# A fitted model's guesses (not first-principles results)

ML-r2SCAN+rVV10 gives Cd(0001) on ZnGa2O4(001) (spinel structure) (remark: this method failed a lab check) an interfacial cleavage energy of 0.76 J/m^2.

ML-r2SCAN meta-GGA predicts that the (111) surface of Ta2MgIr (space group P42/mmc) has a specific surface energy of 2.30 J/m^2.

ML-r2SCAN+rVV10 gives the (100) surface of SnCu2 (space group Pbcn) a specific surface energy of 1.09 J/m^2.

ML-HSE06 hybrid DFT predicts that amorphous Ge64La29In7 oxynitride with 22% N (remark: a learned potential made the glass) has a predicted gap with tail states of 3.85 eV.

ML-r2SCAN meta-GGA predicts that a neutral missing N atom (v(N)) in cubic Cr3 N1 Ti3 (space group Fd3̄m, No. 227) (N-rich) has an E_f of 4.34 eV.

ML-r2SCAN meta-GGA predicts that Sc2O2(SeO4) (space group C2/c) has a lattice contribution to the thermal conductivity at 300 K (directional average, single isotope per element, r2SCAN + BTE) of 3.7 W m-1 K-1.

ML-HSE06 hybrid DFT predicts that monoclinic Ba2 F17 In2 Tl3 (space group C2/c, No. 15) has a predicted band-gap energy of 3.59 eV.

ML-r2SCAN+rVV10 predicts that orthorhombic Cl9 S4 Si2 Tl5 (space group Immm, No. 71) has a hole effective mass m_h* of 2.37 m_e.

ML-r2SCAN+rVV10 gives trigonal Ba3 S2 Se1 Sr3 Te3 (space group P3̄m1, No. 164) (at 300 K) a lattice contribution to thermal conductivity in the isotopically pure limit of 3.7 W m-1 K-1.

ML-r2SCAN+rVV10 predicts that monoclinic Au1 Cu1 K4 Sb2 (space group C2/m, No. 12) has a hole effective mass m_h* of 2.06 m_e.

ML-r2SCAN+rVV10 gives amorphous S₆₈Ta₂₅Te₇ (remark: a learned potential made the glass) a mass density ρ_m of 5.48 g/cc.

ML-r2SCAN meta-GGA predicts that amorphous Si32Ge28Bi40 (remark: a learned potential made the glass) has an ε_s of 25.1.

ML-r2SCAN+U gives triclinic H2 Mg1 P2 S10 V2 (space group P1̄, No. 2) a ΔH_f of -0.67 eV per atom.

ML-r2SCAN meta-GGA predicts that Ta5TiGaRh5Au4 (space group P21/m) has an unscreened plasma frequency of 2.76 eV.

ML-r2SCAN meta-GGA predicts that triclinic Ba1 O5 Sb2 Zn1 (space group P1̄, No. 2) has an ion-clamped dielectric constant (r²SCAN) of 4.00.

ML-r2SCAN meta-GGA predicts that trigonal Al1 Be2 Si7 Y7 (space group P3m1, No. 156) has a resistivity ρ at 300 K of 40.6 μΩ cm.

ML-r2SCAN+rVV10 with HSE06 band edges gives cubic BAs (100) covered by trigonal HfSe₂ (0001) a hole barrier from HfSe₂ into BAs of -0.42 eV.

ML-r2SCAN meta-GGA predicts that a-HfSiO₄ with a largely disordered Zn₃Ca metal gate, interfacial oxygen 4.5 nm⁻² (remark: a learned potential made the glass; this method failed a lab check) has an effective work function of 3.96 eV.

ML-r2SCAN with hybrid band edges predicts that amorphous Si0.9As0.1O2.05 on GaN (remark: a learned potential made the glass; this method failed a lab check) has an electron barrier from GaN into Si₀.₉As₀.₁O₂.₀₅ of 3.50 eV.

ML-r2SCAN+rVV10 gives hexagonal Se3 Si2 (space group P6₃/mmc, No. 194) a ΔH_f of -0.26 eV per atom.

ML-r2SCAN meta-GGA gives orthorhombic Cu2 S3 Sn1 (010) (space group Pnma, No. 62) an ionization potential of 5.06 eV.

ML-r2SCAN meta-GGA predicts that hexagonal B3 Co3 Ni4 (202̄1) (space group P6₃mc, No. 186) has a specific surface energy of 2.57 J/m^2.

ML-r2SCAN+rVV10 with HSE06 band edges predicts that Nb(110) on SnO2(110) (rutile structure) has an n-type SBH of -0.49 eV.

ML-r2SCAN meta-GGA predicts that trigonal Ir1 Os2 Ta1 (112̄2) (space group P3̄m1, No. 164) has a specific surface energy of 3.02 J/m^2.

ML-r2SCAN meta-GGA gives tetragonal Al3 As1 Pd4 Y2 (space group P4̄m2, No. 115) a B_0 of 117 GPa.

ML-r2SCAN meta-GGA gives hexagonal Mo5 N5 Os2 (space group P6̄m2, No. 187) a B_0 of 367 GPa.

ML-HSE06 with spin–orbit coupling predicts that the AlAs₁₋ₓPₓ (x = 0.0625)–In₀.₁₈₇₅Ga₀.₈₁₂₅As₀.₉₃₇₅Sb₀.₀₆₂₅ heterointerface (substrate: GaAs(001)) (remark: this method failed a lab check) has an electron barrier from AlAs₀.₉₃₇₅P₀.₀₆₂₅ into In₀.₁₈₇₅Ga₀.₈₁₂₅As₀.₉₃₇₅Sb₀.₀₆₂₅ of -0.28 eV.

ML-HSE06 with spin–orbit coupling predicts that the Si₁₋ₓGeₓ (x = 0.625)–Si₀.₄₃₇₅Ge₀.₅Sn₀.₀₆₂₅ heterointerface (substrate: GaAs(110)) (remark: this method failed a lab check) has a hole barrier from Si₀.₃₇₅Ge₀.₆₂₅ into Si₀.₄₃₇₅Ge₀.₅Sn₀.₀₆₂₅ of 0.00 eV.

ML-r2SCAN with HSE06 band edges gives Zr₅Pb₃ on top of Si (100), with interfacial La (remark: this method failed a lab check) an n-type SBH of 0.22 eV.

ML-r2SCAN+U gives orthorhombic Cu1 Mg1 O6 V2 (space group Pna2₁, No. 33) a shear modulus of elasticity of 58 GPa.

ML-HSE06 hybrid DFT gives monoclinic Cd2 K2 Po2 S1 (space group C2/m, No. 12) a predicted band-gap energy of 1.55 eV.

ML-r2SCAN+rVV10 with HSE06 band edges predicts that Fm-3m Cu(100) on I4/m CoClF7(001) (remark: this method failed a lab check) has an n-type SBH of 0.96 eV.